Machine-learning estimates, not calculations

* 4H-carborundum (space group P63mc), B_Si-Y_Si associate: ML-hybrid DFT (HSE06) pairing energy (B_Si^{0} + Y_Si^{0} ⇌ (B_Si-Y_Si)^{0}, positive = bound) 1.35 eV